Rough figures, taken from calculations and perturbed at random

| Compound | Space group | System | Functional | Remark | Result |
|---|---|---|---|---|---|
| HfO2 | Pca21 | Si on Hf's site next to a vacancy of O | approximate HSE06 | - | E(−2/−1) - E$_{VBM}$ 4.71 eV |
| α-quartz SiO2 | P3221 | interstitial F next to interstitial F | approximate HSE06 | the host may rearrange around F_i–F_i(0); F_i can rearrange into a lower defect | complex binding energy (neutral pair from neutral constituents, positive = bound) 2.51 eV |
| alpha-Al$_{2}$O$_{3}$ | R-3c | N–C complex (N$_{\mathrm{O}}$–C$_{\mathrm{Al}}$) | approximate HSE06 | C_Al–N_O(+4) has rearranged away from the named sites | E(0/+4) - E$_{VBM}$ 1.43 eV |
| monoclinic Ga$_{2}$O$_{3}$ | - | Ti–Ge complex (Ti$_{\mathrm{Ga}}$–Ge$_{\mathrm{Ga}}$) | approximate HSE06 | - | complex binding energy (n-type limit, E$_{F}$ = E$_{c}$, positive = bound) -0.05 eV |
| 4H-SiC | P6$_{3}$mc | Sc–P complex (Sc$_{\mathrm{Si}}$–P$_{\mathrm{C}}$) | approximate HSE06 | - | complex binding energy (p-type limit, E$_{F}$ = E$_{v}$, positive = bound) 0.73 eV |
| diamond cubic Si | Fd-3m | In on Si's site next to Sn on Si's site | approximate HSE06 | at or just beyond a band edge in HSE06 | E(0/+1) - E$_{VBM}$ -0.33 eV |
| monoclinic ZrO2 | P21/c | F on O's site next to a vacancy of Zr | approximate HSE06 | the host may rearrange around F_O–v_Zr(+1); the host may rearrange around F_O–v_Zr(0); F_O–v_Zr can rearrange into a lower defect | E(0/+1) - E$_{VBM}$ 1.77 eV |
| wurtzite GaN | P6$_{3}$mc | Cd–Al complex (Cd$_{\mathrm{Ga}}$–Al$_{\mathrm{Ga}}$) | approximate HSE06 | - | complex binding energy (neutral pair from neutral constituents, positive = bound) 0.58 eV |